Estimates from a network trained on simulations for known or invented materials (not simulated directly):

Crystal & Space group & Functional & Direct absorption at 589 nm [per μm] \\
\hline
Rb₃LaF₆ & #148 & ML-r²SCAN+rVV10 shifted to the HSE06 gap & 0 \\
Na₄P₂O₇ & #19 & ML-r²SCAN shifted to the HSE06 gap & 0 \\
KCuTiSe₃ & #1 & ML-r²SCAN+rVV10 shifted to the HSE06 gap & 21 \\
CsLiP₂O₆ & #43 & ML-r²SCAN shifted to the HSE06 gap & 0 \\